crystal  space group  method  predicted band gap [eV]
Ca<sub>6</sub>CdSn<sub>2</sub>Bi<sub>6</sub>  P-6, hexagonal  ML-r²SCAN+rVV10  0.00
NaRhSi<sub>2</sub>O<sub>6</sub>  C2/c, monoclinic  ML-r2SCAN meta-GGA  2.07
Sc2OsNb4Se12  Fmm2  ML-r²SCAN+rVV10  0.00
La2Ni3Ge  R-3m  ML-r2SCAN meta-GGA  0.00
Be<sub>6</sub>Ni<sub>6</sub>SnSN<sub>6</sub>O<sub>7</sub>  P-1, triclinic  ML-r²SCAN+rVV10  0.00
Sc<sub>5</sub>P<sub>2</sub>Cl<sub>9</sub>  P-1, triclinic  ML-r2SCAN meta-GGA  1.42
BaCuOSe  Cmme  ML-r2SCAN meta-GGA  0.00
CaP3YOF18  P1  ML-r²SCAN+rVV10  6.63